BaGeZn in P6₃/mmc, (112̄0) slab by ML-RPBE -> O adsorption energy (RPBE) -1.03 eV
ISi₃V₅ in P6₃/mcm, (112̄2) slab by ML-r²SCAN -> r²SCAN adsorption energy of N -1.73 eV
Ti2AlC in Cmme, (310) surface by an ML model of the study of adsorption in HSE06 (starting from r2SCAN+rVV10's structures) -> O adsorption energy (HSE06) -2.75 eV
magnesium silicon nitride (MgSiN₂) in Pmc2₁, (0 0 1) slab by an ML model of the study of adsorption in HSE06+D4 (starting from r2SCAN+rVV10's structures) -> adsorption energy ΔE_S calculated with HSE06+D4 -0.75 eV
La2WO5 in I4/m, (101) surface by an ML model of the study of adsorption in HSE06+D4 (starting from r2SCAN's structures) -> adsorption energy ΔE_H calculated with HSE06+D4 -0.07 eV
Se₄Sn₃ in R3̄, (011̄2) slab by an ML model of the study of adsorption in HSE06+D4 (starting from r2SCAN's structures) -> adsorption energy ΔE_F calculated with HSE06+D4 0.20 eV
Ca10Yb2MgZnIn2 in P1, (10-1) surface by an ML model of the study of adsorption in HSE06 (starting from r2SCAN's structures) -> HSE06 adsorption energy of CO -1.71 eV
Au₂CoSc₆ in P6̄2m, (101̄0) slab by ML-r²SCAN -> r²SCAN adsorption energy of F -3.46 eV